These calculated values have been blurred a little, so none is exact.

The entry for the phosphorus impurity occupying silicon site 1 in plane 4, surrounded by 4 Si, at an amorphous Pt$_{0.50}$Si$_{0.50}$ contact on silicon (sample 3) records the approximate r²SCAN (Ansatz, on VASP's structure, spin orbit: False) change in electron barrier height (ΔΦ$_B$,n) as about -0.9 eV.
Within approximate HSE06+SOC, the change in electron barrier height (ΔΦ$_B$,n) for Al for Ge in plane 1 (site 3, with 2 Ti, 1 Ge and 2 Si as neighbours) at a contact of amorphous Ti0.33(Si,Ge)0.67 on Si0.5Ge0.5, sample 3 comes to about 0.3 eV.
Based on approximate HSE06+SOC, the change in electron barrier height (ΔΦ$_B$,n) for Al for Ge in the film (site 1, with 5 Ti and 1 Ge as neighbours) at a contact of amorphous Ti0.50(Si,Ge)0.50 on Si0.5Ge0.5, sample 13 is estimated at -0.10 eV.
For the change in electron barrier height (ΔΦ$_B$,n) of Si-site Se at the junction of amorphous Ti$_{0.33}$(Si,Ge)0.67 with Si$_{0.5}$Ge$_{0.5}$ (sample no. 4, layer 3, site no. 2, local environment: 1 Ge, 3 Si), approximate HSE06 (VASP, unrelaxed) yields -0.3 eV.
Checked the approximate r²SCAN (Ansatz, unrelaxed) change in electron barrier height (ΔΦ$_B$,n) for the phosphorus impurity occupying silicon site 1 in plane 3, surrounded by 4 Si, at an amorphous Ti$_{0.33}$Si$_{0.67}$ contact on silicon (sample 4) and got -0.85 eV.
With approximate HSE06+SOC, the change in electron barrier height (ΔΦ$_B$,n) for a substitutional As dopant on the Si site with 7 Ti and 2 Si neighbours (site 3) in an amorphous Ti$_{0.50}$(Si,Ge)0.50 contact layer on Si$_{0.5}$Ge$_{0.5}$ (sample 2) is 0.00 eV.
Modelling substitutional S on Ge site 9 (5 Ti, 1 Ge and 2 Si neighbors) in the amorphous Ti$_{0.50}$(Si,Ge)0.50 contact film on Si$_{0.5}$Ge$_{0.5}$ (sample 4) with approximate HSE06+SOC, one finds that the change in electron barrier height (ΔΦ$_B$,n) is -0.11 eV.
Turning to B for Ge in plane 3 (site 3, with 2 Ge and 2 Si as neighbours) at a contact of amorphous Ti0.62(Si,Ge)0.38 on Si0.5Ge0.5, sample 1, the approximate HSE06+SOC change in electron barrier height (ΔΦ$_B$,n) amounts to 0.40 eV.
The approximate r²SCAN (VASP, relaxed) prediction for the change in electron barrier height (ΔΦ$_B$,n) of C substituting for Si on the film side of the interface between Si and amorphous Ti$_{0.33}$Si$_{0.67}$ (sample 4, site 13, coordinated by 5 Ti and 4 Si) is about -0.17 eV.
For the change in electron barrier height (ΔΦ$_B$,n) of P in a void of the film (site 1, with 4 Ti, 2 Ge and 1 Si as neighbours) at a contact of amorphous Ti0.62(Si,Ge)0.38 on Si0.5Ge0.5, sample 4, approximate r²SCAN (VASP, relaxed, k points: 4) yields -0.01 eV.
The approximate HSE06+SOC functional places the change in electron barrier height (ΔΦ$_B$,n) for the boron impurity occupying silicon site 1 in plane 2, surrounded by 4 Si, at an amorphous Zr$_{0.50}$Si$_{0.50}$ contact on silicon (sample 3) at about 0.3 eV.
In this work, the change in electron barrier height (ΔΦ$_B$,n) for a-Ti$_{0.33}$(Si,Ge)0.67/Si$_{0.5}$Ge$_{0.5}$ contact sample #2 with In_Ge at film site #1 (1 Ti + 4 Ge coordination) at the approximate r²SCAN (VASP, relaxed) level is about -0.15 eV.
If you need the change in electron barrier height (ΔΦ$_B$,n) for indium incorporated interstitially in an amorphous Ti$_{0.50}$(Si,Ge)0.50 film contacting Si$_{0.5}$Ge$_{0.5}$ (site 3 of sample 17, with 4 titanium, 3 germanium and 3 silicon neighbors), approximate r²SCAN (VASP, relaxed) gives -0.06 eV.
Based on approximate r²SCAN (VASP, relaxed), the change in electron barrier height (ΔΦ$_B$,n) for S-doped a-Ti$_{0.50}$Si$_{0.50}$/Si contact sample 11 (dopant on Si site 1, layer 2, coordination: 1 Ti + 4 Si) is estimated at about 0.06 eV.
With the approximate r²SCAN (VASP, relaxed) functional, the change in electron barrier height (ΔΦ$_B$,n) for the Ga-on-Ge substitutional defect in the amorphous Ti$_{0.62}$(Si,Ge)0.38 overlayer on Si$_{0.5}$Ge$_{0.5}$ (contact sample 1, site 10, neighbouring atoms: 8 Ti and 1 Si) works out to 0.04 eV.
